{"formula": "Y3Ga6WN11", "sg": "#2", "case": "nitrogen vacancy (V_{N})", "xc": "ML-HSE06 hybrid DFT", "remark": "further charges may be stable", "charge-state transition level (0/+1) referenced to the VBM [eV]": 2.6}
{"formula": "Mn4AgZnO6", "sg": "#63", "case": "at a temperature of 300 K", "xc": "ML-r2SCAN meta-GGA", "lattice thermal conductivity κl in the absence of isotopic disorder [W/m-K]": 8}
{"formula": "ZrW6Mo5", "sg": "P3m1", "xc": "ML-GGA-PBEsol", "bulk resistivity at room temperature [μΩ·cm]": 7}
{"formula": "Au3Cu on InGaAs2(001)", "xc": "ML-r²SCAN with HSE06 band edges", "remark": "this method failed a lab check", "Schottky barrier to the conduction band [eV]": 0.1}
{"formula": "Y3Au/ZrO2", "xc": "ML-r2SCAN meta-GGA", "remark": "a learned potential made the glass; this method failed a lab check", "WF_eff [eV]": 3.6}
{"formula": "a-Ge16Si19As20Se45 (at.%)", "xc": "ML-HSE06 hybrid DFT", "remark": "a learned potential made the glass", "estimated band gap excluding tail states [eV]": 2.1}
{"formula": "gold", "sg": "#225", "case": "Zr in dilute solid solution", "xc": "ML-r2SCAN meta-GGA", "solution energy E_sol (elemental solute reference) [eV]": -1.8}
{"formula": "Ta3Rh12Ge2", "sg": "Amm2", "case": "(001) surface", "xc": "ML-r2SCAN meta-GGA", "γ_surf [J/m2]": 1.7}